Estimates, from a fitted model

For each compound: ML-estimated electron affinity EA [electron volts]; ML-estimated volume per atom [Å³]; ML-estimated fundamental gap [electron volts]
Li3Tb2BN4 | 1.3, 11.7, 2.95
C$_{6}$Cs$_{2}$LiN$_{6}$Ru | 1.8, 19.1, 5.54
CO$_{5}$N$_{2}$SnCl$_{3}$ | 4.1, 19.1, 3.73
Zn$_{0.66}$Sn$_{1.34}$N$_{2}$ | 4.5, 13.5, 1.40
YbGe$_{3}$F$_{15}$ | 4.9, 14.1, 5.60
CaWSeS2 | 3.8, 21, 1.13
Zn$_{0.87}$Sn$_{1.13}$N$_{2}$ | 4.6, 13.6, 1.37
MgH$_{8}$C$_{2}$S$_{2}$N$_{6}$ | 2.0, 11.6, 4.37
AgSr$_{3}$Br$_{7}$ | 2.4, 31, 4.58
Sr$_{0.95}$Ba$_{0.05}$O | 0.18, 17.3, 5.49
MgCo2Si2O7 | 2.8, 10.5, 3.98
Na2Zn3Cr2Se7 | 4.0, 23, 1.47
BrF$_{4}$FeSb$_{2}$Se$_{2}$ | 4.2, 22, 1.83
SmSI9 | 4.0, 43, 1.75
As$_{0.4}$P$_{0.6}$ (space group Cmce) | 4.0, 21, 0.20
TeBr4 | 4.0, 35, 2.41